## V2C on Si (001), with interfacial Zn
ML-r2SCAN meta-GGA results
interface energy: 1.41 J/m²

## MoAl5 on Si (001), with interfacial Au
ML-r2SCAN meta-GGA results
interface energy: 1.03 J/m²

## Nb5Si3 on Ga2AsSb(001)
ML-r2SCAN meta-GGA results
interface energy: 1.10 J/m²

## V2H on c-BN (001)
ML-r2SCAN meta-GGA results
interface energy: 2.91 J/m²

## TaC on CdTe (001)
ML-r2SCAN meta-GGA results
interface energy: 1.35 J/m²

## NbPtSi on Ga2AsSb (110)
ML-r2SCAN meta-GGA results
interface energy: 1.04 J/m²

## Hf on 3C-SiC(110)
ML-r2SCAN meta-GGA results
interface energy: 0.55 J/m²

## PtGe2 on 3C-SiC (001)
ML-r2SCAN meta-GGA results
interface energy: 1.00 J/m²

## ScSi on CdS (000-1)
ML-r2SCAN meta-GGA results
interface energy: -1.54 J/m²

## Yb3Si5 on AlP(001)
ML-r2SCAN meta-GGA results
interface energy: 0.34 J/m²

## Ni2In3 on AlGaAs2 (110)
ML-r2SCAN meta-GGA results
interface energy: 0.96 J/m²

## PtSi on GaN (10-10)
ML-r2SCAN meta-GGA results
interface energy: 1.01 J/m²

## ZrAl3 on ZnO (10-10)
ML-r2SCAN meta-GGA results
interface energy: -1.96 J/m²

## Zr3Ir on 4H-SiC (0001)
ML-r2SCAN meta-GGA results
interface energy: 0.67 J/m²

## Fe3Pt on InGaP2 (001)
ML-r2SCAN meta-GGA results
interface energy: 1.31 J/m²

## Bi on ZnS (110)
ML-r2SCAN meta-GGA results
interface energy: 0.71 J/m²